Values estimated by a neural network for possibly hypothetical materials (not first-principles results)

Calculations on a neutral N vacancy in LaHf3N4 [R-3m] (N-rich) with ML-r2SCAN yield an energy of formation of 3.8 eV.